Values estimated by a neural network for possibly hypothetical materials.

Crystal & Space group & Method & Absorption of a small sphere in water (700 to 1350 nm) [μm²/μm³] \\
\hline
DyZr5N6 & C2/m & ML-DFT (r2SCAN) & 0.93 \\
BaAl2Si2 & Cmcm & ML-DFT (r2SCAN) & 2.05 \\
In3Ga & R-3 & ML-DFT (r2SCAN) & 1.06 \\
AgHf2In2 & I4/mmm & ML-DFT (r2SCAN) & 5.03 \\
TaP & P-6m2 & ML-DFT (r2SCAN) & 3.27 \\
ZrRuRh & I-42m & ML-DFT (r2SCAN) & 3.41 \\
La5Mg12Zn5Ni5Pd9 & P4/mmm & ML-DFT (r2SCAN) & 4.67 \\
Ta8MnPtC4S10 & Pmma & ML-DFT (r2SCAN) & 7.49 \\
Ba3Cu2Zn2P4 & P-3m1 & ML-DFT (r2SCAN) & 0.764 \\
PdRh6 & P4/mmm & ML-DFT (r2SCAN) & 1.40 \\
RuCrB & P4/nmm & ML-DFT (r2SCAN) & 2.99 \\
Sc4PtAl3 & P4/mmm & ML-DFT (r2SCAN) & 4.11 \\
YbIrTl4 & Cmcm & ML-DFT (r2SCAN) & 4.20 \\
V4Mn3Rh & P4/mmm & ML-DFT (r2SCAN) & 5.00 \\
Sr2Mo9As6Rh29 & C2/m & ML-DFT (r2SCAN) & 2.90 \\
Mg2Ni2Ga3 & C2/m & ML-DFT (r2SCAN) & 5.45 \\